U3Co2Ge6W4 (space group P4/mmm); ML-PBEsol; room-temperature resistivity: 99 uOhm cm
monoclinic Co2Te4PS3 (space group P2_1/m, no. 11); ML-r²SCAN+rVV10; predicted band gap Eg: 0.00 eV
rhombohedral cerium silver bromide (CeAg3Br8) (space group R-3m, no. 166); ML-r²SCAN+rVV10; G: 6.9 GPa
MgRh contact on CdZnTe2(110); ML-r²SCAN with HSE06 band edges (remark: this method failed a lab check); n-SBH: 0.51 eV